Estimates, from a fitted model

# ML-estimated elastic stiffness constant C44 [GPa]; ML-estimated characteristic Debye temperature [K]; ML-estimated bulk modulus [GPa]; ML-estimated mean atomic volume [Å³/atom]
Mn3.03Pd0.97: 80 350 96 14.40
Be2SiS2.4O1.6: 59 600 96 14.41
CdCu: 61 230 95 15.72
Li2Dy: 10 200 21.4 25.2
GdAs2Pd10: 51 240 158 15.68
ErAsO4: 65 440 144 12.83
V0.39Ti0.61: 38 280 119 16.04
MoTaV: 57 330 232 15.86
Pd0.2Ni0.8Mo2: 100 420 258 14.25
BaCo0.92Ni1.08Al9: 60 420 79 18.29
PtTa: 140 300 263 16.00
Ce4MgTe7: 23 190 48.9 32.4
Sr(NaO)2 (P-3m1): 45 460 65 15.20
RbZnCl3: 7.0 170 15.6 28.2
Fe0.74Ni0.26: 100 410 128 12.05
TmMn2O2C: 63 400 133 12.11